Machine-learning estimates, not calculations

Within estimated r²SCAN+rVV10, I-4 ZnGa2Se4(100) on Cmc21 Bi2SiO5(100) is found to have an ideal work of separation of 0.83 J m⁻².
Within estimated r²SCAN+rVV10, Fm-3m Pd(111) on P63/mmc NbSe2(0001) is found to have an ideal work of separation of 1.73 J m⁻².
a Pd3B(001) [Pnma]/boron nitride (110) [F-43m] stack was studied in estimated r²SCAN+rVV10 (remark: this method failed a lab check: work of separation), where its ideal work of separation equals 1.28 J m⁻².
Within estimated r²SCAN+rVV10, a potassium telluride (111) [Fm-3m]/barium fluoride (111) [Fm-3m] stack is found to have an ideal work of separation of 0.21 J m⁻².
Within estimated r²SCAN+rVV10, a Co2MnSi(111) [Fm-3m]/aluminum(111) [Fm-3m] stack is found to have an ideal work of separation of 3.98 J m⁻².
Within estimated r²SCAN+rVV10, a tantalum arsenide (103) [I41md]/molybdenum monocarbide (10-10) [P-6m2] stack is found to have an ideal work of separation of 2.35 J m⁻².
Within estimated r²SCAN+rVV10, a barium nickelate (11-20) [P63/mmc]/magnesium antimonate (001) [P42/mnm] stack is found to have an ideal work of separation of 1.79 J m⁻².
Within estimated r²SCAN+rVV10, a manganese titanate (0001) [R-3]/CdZnTe2(100) [P-4m2] [zincblende (110)] stack is found to have an ideal work of separation of 0.56 J m⁻².
Within estimated r²SCAN+rVV10, Cmcm Pd3Te2(010) on Fm-3m Rb2Se(110) (remark: this method failed a lab check: work of separation) is found to have an ideal work of separation of 0.78 J m⁻².
Within estimated r²SCAN+rVV10, Fm-3m Ni(100) on R-3c IrF3(10-11) (remark: this method failed a lab check: work of separation) is found to have an ideal work of separation of 2.32 J m⁻².
Within estimated r²SCAN+rVV10, a Mn3Ga(001) [I4/mmm]/aluminum niobate (20-1) [C2/m] stack (remark: this method failed a lab check: work of separation) is found to have an ideal work of separation of 0.93 J m⁻².
I-43d Y2C3(100) on Pm-3m ScF3(100) was studied in estimated r²SCAN+rVV10 (remark: this method failed a lab check: work of separation), where its ideal work of separation equals 1.62 J m⁻².
Within estimated r²SCAN+rVV10, a MnGa(001) [P4/mmm]/TaIr3(111) [Pm-3m] stack is found to have an ideal work of separation of 4.71 J m⁻².
a NdCd(100) [Pm-3m]/gallium phosphide (100) [F-43m] stack was studied in estimated r²SCAN+rVV10 (remark: this method failed a lab check: work of separation), where its ideal work of separation equals 3.46 J m⁻².
Within estimated r²SCAN+rVV10, Ba(110) on TiO2-ended SrTiO3(001) (cubic perovskite structure) (remark: this method failed a lab check: a work of adhesion's change between two substrates) is found to have an ideal work of separation of 2.01 J m⁻².
Within estimated r²SCAN+rVV10, Fd-3m HfW2(100) on Fm-3m ZrB12(100) is found to have an ideal work of separation of 6.33 J m⁻².
Fm-3m VN(100) on Cmcm Nb2B3(010) was studied in estimated r²SCAN+rVV10, where its ideal work of separation equals 3.03 J m⁻².
scandium(0001) on Ta-ended tungsten carbide-type tantalum nitride (10−12) was studied in estimated r²SCAN+rVV10 (remark: this method has passed no lab check, and failed one on pairs that react), where its ideal work of separation equals 3.41 J m⁻².
Within estimated r²SCAN+rVV10, Fm-3m TaN(100) on F-43m GaSb(110) (remark: this method failed a lab check: work of separation) is found to have an ideal work of separation of 1.27 J m⁻².
Within estimated r²SCAN+rVV10, a Ti6O(10-10) [P-31c]/MnIr(101) [P4/mmm] stack is found to have an ideal work of separation of 4.24 J m⁻².
Within estimated r²SCAN+rVV10, P63/mmc Mo2GaC(0001) on Fm-3m Cu(110) is found to have an ideal work of separation of 4.12 J m⁻².
a NdPt2(110) [Fd-3m]/B13C2(01-12) [R-3m] stack was studied in estimated r²SCAN+rVV10, where its ideal work of separation equals 3.57 J m⁻².
a niobium arsenide (101) [I41md]/rhenium(10-10) [P63/mmc] stack was studied in estimated r²SCAN+rVV10, where its ideal work of separation equals 4.07 J m⁻².
Within estimated r²SCAN+rVV10, a barium hexafluorosilicate (11-20) [R-3m]/barium titanate (11-20) [R3m] stack is found to have an ideal work of separation of 0.53 J m⁻².
a lanthanum oxychloride (001) [P4/nmm]/calcium hydride iodide (001) [P4/nmm] stack was studied in estimated r²SCAN+rVV10, where its ideal work of separation equals 0.35 J m⁻².
Within estimated r²SCAN+rVV10, Immm LiC(112) on Pm-3m KZnF3(110) is found to have an ideal work of separation of 1.1 J m⁻².
Within estimated r²SCAN+rVV10, a chromium(111) [Im-3m]/niobium arsenide (001) [I41md] stack is found to have an ideal work of separation of 4.34 J m⁻².
Within estimated r²SCAN+rVV10, a copper aluminum disulfide (110) [I-42d]/indium tantalate (110) [P2/c] stack is found to have an ideal work of separation of 1.46 J m⁻².
Within estimated r²SCAN+rVV10, P4/mmm MnPd(110) on F-43m InP(111)A (remark: this method failed a lab check: work of separation) is found to have an ideal work of separation of 1.99 J m⁻².
an Ag2BaSnSe4(010) [I222]/barium bromide (001) [Pnma] stack was studied in estimated r²SCAN+rVV10, where its ideal work of separation equals 0.38 J m⁻².
an iridium(111) [Fm-3m]/gold(110) [Fm-3m] stack was studied in estimated r²SCAN+rVV10, where its ideal work of separation equals 3.11 J m⁻².
Within estimated r²SCAN+rVV10, P63/mmc Ti2GaC(0001) on Fm-3m NaCl(100) (remark: this method failed a lab check: work of separation) is found to have an ideal work of separation of 0.65 J m⁻².